Estimated by a model fitted to DFT

baddeleyite-type HfO2, silver on the hafnium site paired with sulfur in place of one oxygen atom; surrogate HSE06 (remark: shallow levels aren't counted); transition level below conduction band (-1/-3): 2.8 eV
wurtzite GaN (P63mc), interstitial Be directly beside one N atom in an interstitial position; ML-predicted HSE06 (remark: shallow levels aren't counted); +2/+1 level below the conduction band minimum: 2.25 eV